A fitted model's guesses for possibly hypothetical materials:

When amorphous SiO2-MgO (33 mol% MgO, balance SiO2) is calculated with ML-r2SCAN+rVV10 (remark: a learned potential made the glass), the density is 2.55 g/cm³.